compound & space group & case & method & remark & result \\
\hline
wurtzite-stannite Cu$_{2}$MgSiS$_{4}$ & - & Cu-on-Mg antisite defect, Δμ at the growth limit of lowest defect ΔH$_{f}$ & ML-r²SCAN with HSE06 band edges & further charges may be stable & energy of formation for net charge -1 with the electron chemical potential at the VBM 1.14 eV \\
BaBi4S6 & Cmcm & - & ML-r2SCAN meta-GGA & - & imaginary dielectric function ε$_{2}$(633 nm) 6.0 \\
monoclinic Ag$_{11}$As & C2/m & - & ML-r2SCAN meta-GGA & - & calculated density 10.0 g/cm³ \\
glassy As$_{37}$Ge$_{14}$Te$_{49}$ & - & - & ML-r²SCAN+rVV10 & a learned potential made the glass & average coordination number 2.7 \\
hexagonal K$_{6}$Na$_{4}$CoIrO$_{12}$ & P-6m2 & - & ML-r2SCAN meta-GGA & - & cohesive energy with SOC 3.60 eV atom⁻¹ \\
rhombohedral silver cobaltite & R-3m & - & ML-r2SCAN meta-GGA & - & maximum longitudinal phonon frequency at the Gamma point 700 cm-1 \\
monoclinic Sc$_{8}$P$_{3}$Se$_{4}$ & C2/m & - & ML-r2SCAN meta-GGA & - & interband ε$_{2}$ at 5 eV 8.09 \\
monoclinic Mn$_{2}$Al$_{2}$Cr$_{3}$Te$_{6}$Pd$_{8}$ & Pm & - & ML-r2SCAN meta-GGA & - & calculated density 7.62 g/cm³ \\